Rough figures, taken from calculations and perturbed at random.

Applied to Pnma SrCaSi(101) on I-42m Zr3GeO8(101), approximate r2SCAN+rVV10 with HSE06 band edges gives the VBO (film relative to the substrate) as 3.64 eV.
The approximate r2SCAN+rVV10 result for the ideal work of separation (W<sub>sep</sub>) of the PtSn (10-10) [P6<sub>3</sub>/mmc]/TiSe<sub>2</sub> (0001) [P-3m1] interface is about 0.80 J/m2.
If you need the (2+/+) charge transition level above the VBM for the Ca<sub>Hf</sub>-N<sub>O</sub> complex in baddeleyite-type HfO<sub>2</sub>, approximate PBE0 gives 2.0 eV.
For P on Si's site next to Si on N's site in beta-Si3N4 (P63/m) (remark: P_Si–Si_N(-1) can rearrange into a lower defect; P_Si–Si_N(-2) can rearrange into a lower defect; P_Si–Si_N can rearrange into a lower defect), the approximate HSE06 (-/2-) charge transition level below the CBM is about 0.5 eV.
For an interstitial fluorine atom at the interface of In<sub>0.5</sub>Ga<sub>0.5</sub>P grown on (001)-oriented GaAs (1.56 × 10¹⁴ atoms per square centimeter), approximate r²SCAN gives the interfacial segregation energy relative to bulk GaAs as about -0.3 eV.
Approximate HSE06 predicts the ΔE (main interface site → interstitial site in bulk Si<sub>0.75</sub>Ge<sub>0.25</sub>) for Cu as an interstitial at the interface of Si on Si0.75Ge0.25(001) (1.66×10¹⁴ per cm²) (remark: the alloy is an ordered stand-in) to be about 0.04 eV.
For the Be<sub>B</sub>-H<sub>i</sub> complex in cubic BAs (No. 216), approximate HSE06 gives the metastable (0/-) charge transition level below the CBM as 0.06 eV.
The approximate r²SCAN data give the migration energy (E<sub>m</sub>) for three-dimensional transport for Va<sub>B</sub>-mediated Sn<sub>B</sub> diffusion in zincblende BAs (doubly negative) (remark: The r2SCAN search in 216 sites also met a path whose top is at only about 3.6 eV) as 4.18 eV.
Approximate r²SCAN | the F<sub>O</sub>-La<sub>Zr</sub> complex in tetragonal ZrSiO<sub>4</sub> (No. 141) | metastable (0/-) charge transition level above the VBM | 5.10 eV
Approximate HSE06 solute partitioning energy from silicon into Si<sub>0.5</sub>Ge<sub>0.5</sub> for an interfacial B_Ge or B_Si defect in the Si<sub>0.5</sub>Ge<sub>0.5</sub>/Si(111) heterostructure (1.95 × 10¹⁴ atoms per square centimeter) (remark: the alloy is an ordered stand-in): about -0.38 eV.
